LiGdHg₃₀Se₈S₂₄ in Cm by ML-DFT-HSE06 → estimated band gap 0.6 eV
Y₆SbAs₂P₃ in C2/m by ML-DFT-HSE06 → estimated band gap 0.0 eV
La2TaN3O in Pm by ML-DFT-HSE06 → estimated band gap 1.5 eV
Zn₄V₂O₉ in P3̄c1 by ML-DFT-HSE06 → estimated band gap 2.9 eV
Zn₆SiH₁₆ in I4̄3m by ML-DFT-HSE06 → estimated band gap 4.7 eV
KTlZnP₂O₇ in Pmc2₁ by ML-DFT-HSE06 → estimated band gap 5.5 eV
YAlSeS₂ in Pnma by ML-DFT-HSE06 → estimated band gap 2.7 eV
LiF (lithium fluoride) by ML-DFT-HSE06 → estimated band gap 10.6 eV